TiV2CN2 (P63/mmc), N vacancy diffusion, path: the easiest
functional: ML-r2SCAN on a learned potential's paths
migration energy ΔE_m: 3.33 eV